Calculated results with some random noise added

| Crystal | Symmetry | Case | Method | Remark | Result |
|---|---|---|---|---|---|
| wurtzite GaN | - | nearest-neighbor pair of scandium replacing a gallium atom and iron in place of one gallium atom | approximate HSE06 | - | charge-conserving binding energy for Fe_Ga(0) + Sc_Ga(0) → Fe_Ga–Sc_Ga(0) 0.08 eV |
| AlN | - | interstitially diffusing Ti in the +2 charge state, wurtzite, unpaired electrons: 2 | approximate r2SCAN | r2SCAN's barrier changed by +0.32 eV from the smaller supercell to the larger, so it may not be converged in the cell's size; The lowest form's or the saddle's largest moves, in the smaller cell and then in HSE06, add up to over 0.8 Å, so HSE06's value is less sure | energy barrier for diffusion (excluding formation) (within the (0 0 1) plane) 2.12 eV |
| zinc-blende GaAs | F-43m | substitutional O on the As site and Sn occupying one Ga site on neighbouring sites | approximate HSE06 | the host may rearrange around O_As(-1) | binding energy (positive if they attract) (O_As(-1) + Sn_Ga(+1) → O_As–Sn_Ga(0)) 1.23 eV |
| α-Al2O3 | - | +3 state of In interstitial | approximate r2SCAN | - | energy barrier for diffusion (excluding formation) (in all three dimensions) 3.39 eV |
| o-HfO2 | Pca21 | Sr in place of one Hf atom paired with Sr on the Hf site | approximate HSE06 | - | energy released by the reaction Sr_Hf(-2) + Sr_Hf(-2) → Sr_Hf–Sr_Hf(-4) -0.33 eV |
| cubic diamond (C) | - | complex of one O atom in place of a host C atom and the C monovacancy at nearest-neighbour separation | approximate HSE06 | - | energy gain upon O_C(0) + v_C(0) → O_C–v_C(0) 5.07 eV |
| silicon | - | nearest-neighbor pair of Bi replacing a Si atom and an Au atom occupying a Si site | approximate HSE06 | - | energy lowering upon pairing, Au_Si(0) + Bi_Si(+1) → Au_Si–Bi_Si(+1) 0.01 eV |
| 4H-SiC | P63mc | first-neighbour pair formed by P substituting for Si and the N interstitial | approximate HSE06 | N_i can rearrange into a lower defect | binding energy (positive if they attract) (P_Si(+1) + N_i(+1) → P_Si–N_i(+2)) -0.68 eV |
| In0.5Ga0.5As, with In and Ga in alternate (001) planes (the real alloy is mostly random) | - | vacancy on the Ga site beside S on the As site | approximate HSE06 | S_As–v_Ga(0) may not be converged; v_Ga can rearrange into a lower defect | binding energy for all-neutral constituents 1.37 eV |
| HfZrO4 | Pc | Al_Zr-Mg_Hf pair, an ordered alloy | approximate HSE06 | the host may rearrange around Al_Zr–Mg_Hf(0); Al_Zr–Mg_Hf can rearrange into a lower defect; the host may rearrange around Mg_Hf(0) | pair binding energy at total charge 0 1.69 eV |
| crystalline InGaZnO4, with Ga and Zn ordered in rows | - | Li on Zn's site next to interstitial F | approximate HSE06 | Li_Zn–F_i(0) can rearrange into a lower defect; Li_Zn–F_i can rearrange into a lower defect | ε(+1/0) above the valence band maximum -0.16 eV |
| germanium | - | interstitial He, q = 0 | approximate HSE06 | - | hopping barrier for long-range diffusion (in all three dimensions) 0.41 eV |
| cubic InP | F-43m | O on P's site next to a vacancy of In | approximate HSE06 | O_P–v_In(+4) can rearrange into a lower defect; the host may rearrange around O_P–v_In(+4); O_P–v_In(+2) can rearrange into a lower defect; O_P–v_In can rearrange into a lower defect; the host may rearrange around O_P–v_In(+2); at or just beyond a band edge in HSE06 | +4/+2 thermodynamic level (from VBM) 0.05 eV |
| beta-Ga2O3 | C2/m | single Ge atom replacing Ga paired with Ti on the Ga sublattice at nearest-neighbour distance | approximate HSE06 | - | transition level above valence band (+2/+1) 3.38 eV |
| α-quartz SiO2 | - | Mg_Si-Mg_Si pair | approximate HSE06 | Mg_Si–Mg_Si(-4) may not be converged; Mg_Si–Mg_Si can rearrange into a lower defect | binding energy of the -4 complex -2.6 eV |